{"compound": "CdNdSbO", "space_group": "P4/nmm", "system": "at 300 K", "method": "ML-r²SCAN", "κL (isotopically pure) [W/mK]": 2.51}
{"compound": "Cr₅CuO₈", "space_group": "C2", "method": "ML-r²SCAN", "directionally averaged lattice thermal conductivity κl at 300 K for a monoisotopic composition (Peierls–Boltzmann equation, r2SCAN) [W/mK]": 9.2}
{"compound": "TaTmO₄", "space_group": "I4₁/amd", "method": "ML-r²SCAN", "directionally averaged lattice thermal conductivity κl at 300 K for a monoisotopic composition (Peierls–Boltzmann equation, r2SCAN) [W/mK]": 5.7}
{"compound": "Mg₂GeSiP₄", "space_group": "I-4", "system": "at 300 K", "method": "ML-r²SCAN", "κL (isotopically pure) [W/mK]": 23.5}
{"compound": "Sr₅TeS₄", "space_group": "C2/m", "system": "at 300 K", "method": "ML-r2SCAN+rVV10", "κL (isotopically pure) [W/mK]": 5.1}
{"compound": "Mo₅TaHgY₉O₃₂", "space_group": "P2", "system": "temperature: 300", "method": "ML-r²SCAN", "directionally averaged lattice thermal conductivity κl at 300 K for a monoisotopic composition (Peierls–Boltzmann equation, r2SCAN) [W/mK]": 1.61}
{"compound": "WBa₂O₅", "space_group": "Fdd2", "method": "ML-r²SCAN", "directionally averaged lattice thermal conductivity κl at 300 K for a monoisotopic composition (Peierls–Boltzmann equation, r2SCAN) [W/mK]": 1.33}
{"compound": "MgSO₄", "space_group": "Cmcm", "method": "ML-r2SCAN+rVV10", "directionally averaged lattice thermal conductivity κl at 300 K for a monoisotopic composition (Peierls–Boltzmann equation, r2SCAN) [W/mK]": 10.2}
{"compound": "AlInSrO₄", "space_group": "P2₁", "system": "at 300 K", "method": "ML-r2SCAN+rVV10", "κL (isotopically pure) [W/mK]": 2.76}
{"compound": "SnNi₅F₁₂", "space_group": "I4₁md", "system": "at 300 K", "method": "ML-r2SCAN+U", "κL (isotopically pure) [W/mK]": 3.06}
{"compound": "Li2HgGeSe4", "space_group": "I-4", "method": "ML-r²SCAN", "directionally averaged lattice thermal conductivity κl at 300 K for a monoisotopic composition (Peierls–Boltzmann equation, r2SCAN) [W/mK]": 1.34}
{"compound": "PbBi4S7", "space_group": "C2/m", "method": "ML-r²SCAN", "directionally averaged lattice thermal conductivity κl at 300 K for a monoisotopic composition (Peierls–Boltzmann equation, r2SCAN) [W/mK]": 1.03}
{"compound": "Ag2CdSiS2Se2", "space_group": "C2", "method": "ML-r²SCAN", "directionally averaged lattice thermal conductivity κl at 300 K for a monoisotopic composition (Peierls–Boltzmann equation, r2SCAN) [W/mK]": 0.48}
{"compound": "Cr₂Mg₃O₉", "space_group": "P2₁/m", "method": "ML-r²SCAN", "directionally averaged lattice thermal conductivity κl at 300 K for a monoisotopic composition (Peierls–Boltzmann equation, r2SCAN) [W/mK]": 2.73}
{"compound": "MgSi2O5", "space_group": "P2/c", "method": "ML-r²SCAN", "directionally averaged lattice thermal conductivity κl at 300 K for a monoisotopic composition (Peierls–Boltzmann equation, r2SCAN) [W/mK]": 5.7}
{"compound": "Tc₂Cs₅S₄Cl₉", "space_group": "Immm", "system": "at 300 K", "method": "ML-r2SCAN+rVV10", "κL (isotopically pure) [W/mK]": 0.53}
{"compound": "BiPb₆TlCs₈O₁₂", "space_group": "R3", "system": "temperature: 300", "method": "ML-r²SCAN", "directionally averaged lattice thermal conductivity κl at 300 K for a monoisotopic composition (Peierls–Boltzmann equation, r2SCAN) [W/mK]": 0.56}
{"compound": "RuY₂O₇", "space_group": "P-1", "method": "ML-r²SCAN", "directionally averaged lattice thermal conductivity κl at 300 K for a monoisotopic composition (Peierls–Boltzmann equation, r2SCAN) [W/mK]": 3.00}
{"compound": "LaLi₃Sb₂", "space_group": "P-3m1", "method": "ML-r²SCAN", "directionally averaged lattice thermal conductivity κl at 300 K for a monoisotopic composition (Peierls–Boltzmann equation, r2SCAN) [W/mK]": 3.9}
{"compound": "TlInTeSe4", "space_group": "I-4", "system": "temperature: 300", "method": "ML-r2SCAN+rVV10", "directionally averaged lattice thermal conductivity κl at 300 K for a monoisotopic composition (Peierls–Boltzmann equation, r2SCAN) [W/mK]": 0.60}
{"compound": "K2Zn2SbAs", "space_group": "Cc", "method": "ML-r²SCAN", "directionally averaged lattice thermal conductivity κl at 300 K for a monoisotopic composition (Peierls–Boltzmann equation, r2SCAN) [W/mK]": 1.44}
{"compound": "La₂PbO₅", "space_group": "Pnma", "system": "at 300 K", "method": "ML-r²SCAN", "κL (isotopically pure) [W/mK]": 3.6}
{"compound": "Sr₄MgSe₅", "space_group": "P3m1", "method": "ML-r²SCAN", "directionally averaged lattice thermal conductivity κl at 300 K for a monoisotopic composition (Peierls–Boltzmann equation, r2SCAN) [W/mK]": 3.8}
{"compound": "Hg₂Cd₂OS₃", "space_group": "C2", "method": "ML-r2SCAN+rVV10", "directionally averaged lattice thermal conductivity κl at 300 K for a monoisotopic composition (Peierls–Boltzmann equation, r2SCAN) [W/mK]": 0.64}
{"compound": "AuF₄", "space_group": "Fdd2", "system": "at 300 K", "method": "ML-r²SCAN", "κL (isotopically pure) [W/mK]": 1.62}
{"compound": "Al₂SiNO₄F₅", "space_group": "P-3m1", "system": "at 300 K", "method": "ML-r²SCAN", "κL (isotopically pure) [W/mK]": 9.2}
{"compound": "GaBeY₁₅CO₂₇", "space_group": "P-1", "system": "at 300 K", "method": "ML-r²SCAN", "κL (isotopically pure) [W/mK]": 4.6}
{"compound": "MgAu₂PSe₄", "space_group": "Pmn2₁", "system": "at 300 K", "method": "ML-r²SCAN", "κL (isotopically pure) [W/mK]": 0.62}
{"compound": "SrSbO2F", "space_group": "P21/m", "system": "at 300 K", "method": "ML-r²SCAN", "κL (isotopically pure) [W/mK]": 2.58}
{"compound": "MnSrO₃", "space_group": "Pmc2₁", "system": "at 300 K", "method": "ML-r²SCAN", "κL (isotopically pure) [W/mK]": 5.3}
{"compound": "YSc2Bi3Se9", "space_group": "Pnma", "system": "at 300 K", "method": "ML-r²SCAN", "κL (isotopically pure) [W/mK]": 0.86}
{"compound": "HfEr₂O₄S", "space_group": "Cmce", "system": "at 300 K", "method": "ML-r²SCAN", "κL (isotopically pure) [W/mK]": 7.0}